Be₂CaN₂ (P3̄m1, #164), native N interstitial | ML-r2SCAN with HSE06 band edges (remark: further charges may be stable) | trap level E_t − E_v (+/0): 1.0 eV
InO₆Y₃ (P4₂/m, #84), Si at the In position | ML-r2SCAN with HSE06 band edges (remark: further charges may be stable) | trap level E_t − E_v (+/0): 4.1 eV
AuLaS₃Sr (P2₁/m, #11), native La interstitial | ML-HSE06 (remark: further charges may be stable) | trap level E_t − E_v (+/0): 1.0 eV
MoO₄Rb₂ (C2/m, #12), Sr at the Rb position | ML-HSE06 (remark: further charges may be stable) | trap level E_t − E_v (+/0): 5.0 eV
Mg₆S₅Se (C2/m, #12), Eu at the Mg position | ML-r2SCAN with HSE06 band edges (remark: further charges may be stable) | trap level E_t − E_v (+/0): 1.4 eV
AgCd₂GaS₄ (I4̄2m, #121), Cd on the Ag site | ML-HSE06 (remark: further charges may be stable) | trap level E_t − E_v (+/0): 2.1 eV
GePRb₃Se₇ (P1̄, #2), I at the Se position | ML-r2SCAN+rVV10 with HSE06 band edges (remark: further charges may be stable) | trap level E_t − E_v (+/0): 1.1 eV
S₃SeW₂ (Pm, #6), Cl at the Se position | ML-DD-RSH-CAM (remark: further charges may be stable) | trap level E_t − E_v (+/0): 1.2 eV
PSeTe (P2₁3, #198), F at the Se position | ML-HSE06 (remark: further charges may be stable) | trap level E_t − E_v (+/0): 0.6 eV
KNb₃O₈ (Cmcm, #63), Co at the O position | ML-r2SCAN with HSE06 band edges (remark: further charges may be stable) | trap level E_t − E_v (+/0): 3.2 eV
Sn2O3 (R-3), S on O's site | ML-r2SCAN+rVV10 with HSE06 band edges (remark: further charges may be stable) | trap level E_t − E_v (+/0): 0.1 eV
MnGe2Se4 (Ama2), Se vacancy | ML-HSE06 (remark: further charges may be stable) | trap level E_t − E_v (+/0): 0.5 eV